Machine-learning estimates, not calculations

Within ML-estimated r2SCAN+rVV10, Pnma SrRuO3(010) on Pm-3m YZn(100) is found to have a work of separation of 5.4 J m⁻².
Within ML-estimated r2SCAN+rVV10, the YNi2(110)/Ti9Se2(010) interface is found to have a work of separation of 3.1 J m⁻².
Within ML-estimated r2SCAN+rVV10, the Nb(110)/tetragonal ZrO2(100) interface (remark: this method failed a lab check: work of separation) is found to have a work of separation of 2 J m⁻².
the Nb2GaC(0001)/BiInO3(010) interface was studied in ML-estimated r2SCAN+rVV10 (remark: this method failed a lab check: work of separation), where its work of separation equals 3.6 J m⁻².
Fm-3m ZrB12(100) on Pn-3m Ag2O(100) was studied in ML-estimated r2SCAN+rVV10 (remark: this method failed a lab check: work of separation), where its work of separation equals 2.9 J m⁻².
Within ML-estimated r2SCAN+rVV10, Ag(001) on a Sn-ended Zr2SnC(0001) (211 MAX structure) substrate (remark: this method has passed no lab check, and failed one on pairs that react) is found to have a work of separation of 2 J m⁻².
Within ML-estimated r2SCAN+rVV10, the Na(111)/Ti3InN(110) interface is found to have a work of separation of 1.2 J m⁻².
the AuSn(10-11)/RbTbSe2(11-20) interface was studied in ML-estimated r2SCAN+rVV10 (remark: this method failed a lab check: work of separation), where its work of separation equals 0.9 J m⁻².
Within ML-estimated r2SCAN+rVV10, the δ-NbN(100)/Gd2Ti2O7(100) interface (remark: this method failed a lab check: work of separation) is found to have a work of separation of 1.6 J m⁻².
Within ML-estimated r2SCAN+rVV10, the Zr5Al3C(10-10)/Sr2Ta2O7(010) interface (remark: this method failed a lab check: work of separation) is found to have a work of separation of 1.1 J m⁻².
P4/nmm SrTiN2(001) on F-43m AlAs(110) was studied in ML-estimated r2SCAN+rVV10, where its work of separation equals 0.9 J m⁻².
Within ML-estimated r2SCAN+rVV10, the GeSe(100)/RbHoO2(10-14) interface is found to have a work of separation of 0.5 J m⁻².
the Cu(111)/MgSiN2(100) interface was studied in ML-estimated r2SCAN+rVV10 (remark: this method failed a lab check: work of separation), where its work of separation equals 1.8 J m⁻².
the ZrIr3(100)/hexagonal C(0001) interface was studied in ML-estimated r2SCAN+rVV10, where its work of separation equals 1 J m⁻².
Pbcm PbO(100) on R-3 ZnPdF6(0001) was studied in ML-estimated r2SCAN+rVV10, where its work of separation equals 0.9 J m⁻².
Within ML-estimated r2SCAN+rVV10, the LaRu2(110)/MoP(0001) interface is found to have a work of separation of 4.5 J m⁻².
Within ML-estimated r2SCAN+rVV10, the BaPdS2(110)/RbDyO2(10-14) interface is found to have a work of separation of 0.6 J m⁻².
Within ML-estimated r2SCAN+rVV10, Pm-3m HfIr3(100) on I41/amd YSi2(103) is found to have a work of separation of 5.8 J m⁻².
Within ML-estimated r2SCAN+rVV10, the BaGeO3(001)/CaAl4O7(100) interface is found to have a work of separation of 1 J m⁻².
Fm-3m Cu(111) on Fm-3m SnTe(100) was studied in ML-estimated r2SCAN+rVV10 (remark: this method failed a lab check: work of separation), where its work of separation equals 1.6 J m⁻².
I4/mmm HfH2(101) on Pm-3m PaIr3(110) was studied in ML-estimated r2SCAN+rVV10, where its work of separation equals 3.9 J m⁻².
the ZrRu(111)/SmSF(001) interface was studied in ML-estimated r2SCAN+rVV10 (remark: this method failed a lab check: work of separation), where its work of separation equals 2.3 J m⁻².
Within ML-estimated r2SCAN+rVV10, the Ni3S2(01-12)/Mo3Si(110) interface is found to have a work of separation of 4.6 J m⁻².
Within ML-estimated r2SCAN+rVV10, Fm-3m ZrC(100) on Pm-3m Ti3InN(100) is found to have a work of separation of 2.7 J m⁻².
Within ML-estimated r2SCAN+rVV10, the Cu3Al(100)/ThO2(111) interface (remark: this method failed a lab check: work of separation) is found to have a work of separation of 1 J m⁻².
R-3m PtCoO2(0001) on I4/mcm Ta2Si(112) was studied in ML-estimated r2SCAN+rVV10, where its work of separation equals 6.6 J m⁻².
P4/mmm TlAlF4(001) on I222 Ag2BaSnSe4(001) was studied in ML-estimated r2SCAN+rVV10, where its work of separation equals 0.3 J m⁻².
the TiB2(0001)/ilmenite-type CaSnO3(01-12) interface was studied in ML-estimated r2SCAN+rVV10 (remark: this method failed a lab check: work of separation), where its work of separation equals 3.1 J m⁻².
Within ML-estimated r2SCAN+rVV10, the CoSi2(110)/GaSe(0001) (P63/mmc) interface (remark: this method failed a lab check: work of separation) is found to have a work of separation of 0.4 J m⁻².
P4/mmm FePd(101) on P-3m1 Ti2O(0001) was studied in ML-estimated r2SCAN+rVV10, where its work of separation equals 4.5 J m⁻².
the VRh3(110)/TiTc(111) interface was studied in ML-estimated r2SCAN+rVV10, where its work of separation equals 5.6 J m⁻².
CoAl(110) on a PdSi(111) (MnP structure) substrate was studied in ML-estimated r2SCAN+rVV10 (remark: this method has passed no lab check, and failed one on pairs that react), where its work of separation equals 3.4 J m⁻².